ML estimates for known or invented materials:

| crystal | symmetry | case | theory | site-exchange energy for two neighboring atoms [eV] |
|---|---|---|---|---|
| SGe7 | P-43m, #215 | germanium–sulfur anti-site defect pair, charge: 0 | ML-r2SCAN meta-GGA | 0.37 |
| Ca4Ta2O9 | P-3c1 | Ca and Ta on each other's sites, charge: 0 | ML-r2SCAN meta-GGA | 2.67 |